Approximate values from a learned model.

According to ML-DFT (r2SCAN), ordered ZnAs₀.₅P₀.₅(100) [Pca2₁] has a surface energy of 0.61 J/m².